LaAlCr<sub>2</sub>Ga<sub>2</sub> (space group P-3m1) was studied in ML-DFT-r2SCAN, where its absorption of a small sphere in water (700 to 1350 nm) equals 4.62 μm²/μm³.